ML estimates for real and hypothetical materials.

With ML-r²SCAN+U, we obtain for Sc4CoNiMo2 (P3) a bare plasma frequency ωpl of 2.30 eV. With ML-r²SCAN, we obtain for Mn13Fe3 (Amm2) a bare plasma frequency ωpl of 2.66 eV. With ML-r²SCAN, we obtain for Sc2Ir5GeB2 (P4/mbm) a bare plasma frequency ωpl of 3.29 eV. Calculations on SrGeP (P21/m) with ML-r²SCAN+rVV10 yield a bare plasma frequency ωpl of 3.20 eV. Calculations on Sm8MgZn3Ge8 (P-6m2) with ML-r²SCAN yield a bare plasma frequency ωpl of 1.81 eV. With ML-r²SCAN, we obtain for In4Si6Ni11Sn2 (I4/mmm) a bare plasma frequency ωpl of 4.30 eV. Calculations on Sr3Mg (P63/mmc) with ML-r²SCAN yield a bare plasma frequency ωpl of 2.42 eV. With ML-r²SCAN, we obtain for Cu2TeS3 (Pm) a bare plasma frequency ωpl of 3.19 eV. With ML-r²SCAN, we obtain for Ni2SnP (Pmmn) a bare plasma frequency ωpl of 5.45 eV. Calculations on YCuBi2 (P4/nmm) with ML-r²SCAN+rVV10 yield a bare plasma frequency ωpl of 5.03 eV. With ML-r²SCAN, we obtain for C2Ni2Sn (Immm) a bare plasma frequency ωpl of 5.01 eV. With ML-r²SCAN, we obtain for MnNi2Pt3 (P-3m1) a bare plasma frequency ωpl of 5.17 eV. Calculations on La6In2Co15Ge8O (Cm) with ML-r²SCAN yield a bare plasma frequency ωpl of 1.48 eV. With ML-r²SCAN, we obtain for Al6FeH4Ru (P4/mmm) a bare plasma frequency ωpl of 3.07 eV. With ML-r²SCAN, we obtain for V2Se3 (P4) a bare plasma frequency ωpl of 0.36 eV. With ML-r²SCAN, we obtain for Sr3IrIn3P2 (P-62m) a bare plasma frequency ωpl of 2.69 eV. With ML-r²SCAN, we obtain for NiPd4Zn5 (P4/mmm) a bare plasma frequency ωpl of 6.38 eV. Calculations on Ti6AuSb2 (P-62m) with ML-r²SCAN yield a bare plasma frequency ωpl of 2.16 eV. Calculations on TbOsAs4 (Pbam) with ML-r²SCAN yield a bare plasma frequency ωpl of 2.10 eV. Calculations on Fe4GaGe3 (R3) with ML-r²SCAN yield a bare plasma frequency ωpl of 2.40 eV. With ML-r²SCAN, we obtain for Fe3Rh2Pt3 (Immm) a bare plasma frequency ωpl of 4.50 eV. With ML-r²SCAN, we obtain for Hf3AlFe8Pd2PtW3 (C2) a bare plasma frequency ωpl of 1.84 eV. Calculations on BrTe2 (Pa-3) with ML-r²SCAN+rVV10 yield a bare plasma frequency ωpl of 3.79 eV. With ML-r²SCAN, we obtain for Au9InAl2 (P4/mmm) a bare plasma frequency ωpl of 7.31 eV. Calculations on Zr5Rh4Pd (P4/mmm) with ML-r²SCAN yield a bare plasma frequency ωpl of 5.45 eV. Calculations on V4FeGaNb2 (P-6m2) with ML-r²SCAN yield a bare plasma frequency ωpl of 2.64 eV. With ML-r²SCAN, we obtain for NiIr2Ga2Ge2 (P4/mmm) a bare plasma frequency ωpl of 5.55 eV. With ML-r²SCAN+rVV10, we obtain for SrY2Se3 (Immm) a bare plasma frequency ωpl of 4.57 eV. Calculations on Y3CuGe2 (Pnma) with ML-r²SCAN yield a bare plasma frequency ωpl of 1.65 eV. Calculations on LaGeCu4 (P-6m2) with ML-r²SCAN yield a bare plasma frequency ωpl of 4.56 eV. With ML-r²SCAN, we obtain for CaAg3In2 (C2/m) a bare plasma frequency ωpl of 4.49 eV. Calculations on CaY2GaO (P4/mmm) with ML-r²SCAN yield a bare plasma frequency ωpl of 3.21 eV.